| crystal | space group | theory | imaginary part of the interband dielectric function at 0.5 eV |
|---|---|---|---|
| IrPdGa$_4$ | Cmmm | ML-r2SCAN meta-GGA | 43.3 |
| TaMo$_2$ | Cmcm | ML-r2SCAN meta-GGA | 49 |